Every entry in this file is a machine-learned estimate of what the listed functional would return, not a calculated or measured result. Some random noise has been added.

Question: For the Ti-Zn pair (Ti(Si)–Zn(Si)) in Si-I, what is the binding energy of the complex (neutral defects, > 0 is attractive) in estimated DFT-HSE06? Answer: 1.0 eV.
The estimated DFT-HSE06 data give the binding energy (positive if they attract) (between neutral defects) for the Re(Ge)–Li(i) complex in diamond-cubic germanium as about 1.3 eV.
In the estimated DFT-HSE06 description of the vacancy-centred As2Ga2V cluster in diamond-cubic Ge (Fd-3m) (remark: all defects neutral), the total cluster binding energy is 4.27 eV.
Evaluating the binding energy (positive if they attract) (between neutral defects) for Li on Si's site next to interstitial C in zinc-blende SiGe (F-43m, an ordered alloy) with estimated DFT-HSE06 gives 2.3 eV.
For reference, the estimated DFT-HSE06 full dissociation energy (cost of separating the cluster into a vacancy and individual dopants, all neutral) for a cluster of two Se and two Mg substituted next to a vacancy in diamond cubic elemental silicon (Fd$\bar{3}$m) is about 8.4 eV.
[estimated DFT-HSE06] The E_b for neutral pair from neutral constituents (energy cost of separating the pair) for Mo on Ge's site next to interstitial Mo in diamond-cubic Ge (Fd-3m) is 2.20 eV.
The binding energy of the complex (positive means attraction) for neutral pair from neutral constituents obtained with estimated DFT-HSE06 for the complex formed by a Ca-for-Si substitution and a C-for-Si substitution (Ca_Si–C_Si) in zinc-blende SiGe (F4̄3m, compositionally ordered alloy) is 0.2 eV.
For substitutional yttrium neighboring a manganese interstitial defect in Ge, we find the estimated DFT-HSE06 binding energy (positive if they attract) (between neutral defects) to be 2.0 eV.
The predicted binding energy E_b (isolated defects minus complex) for neutral pair from neutral constituents for Cu on Si's site next to Ni on Si's site in diamond cubic Si (Fd-3m), using estimated DFT-HSE06, is 0.5 eV.
Within the estimated DFT-HSE06 approximation, the E_bind (neutral pair from neutral constituents, energy released on pairing) for a complex of tellurium at a substitutional site and gallium at a substitutional site (TeGe–GaGe) in Ge takes the value 1.8 eV.
In estimated DFT-HSE06, the association energy (energy cost of separating the pair) for neutral defects associated with Pt on Si's site next to interstitial N in diamond cubic Si (Fd-3m) is about 1.2 eV.
Entry for Cu on Ge's site next to interstitial S in zinc-blende SiGe (F-43m, an ordered alloy): estimated DFT-HSE06 binding energy (neutral pair from neutral constituents, positive = bound) = 1.61 eV.
With the estimated DFT-HSE06 functional, the trapping energy (energy released when the neutral cluster binds one more neutral interstitial) for Pt at an interstitial site attached to a complex of one vacancy and four Sn on adjoining lattice sites in diamond cubic silicon (No. 227) works out to 1.7 eV.
Result for interstitial Zr paired with a Li substitutional ($\mathrm{Zr_{i}}$–$\mathrm{Li_{Ge}}$) in α-Ge, estimated DFT-HSE06 level, association energy (neutral defects, isolated defects minus complex): 2.1 eV.
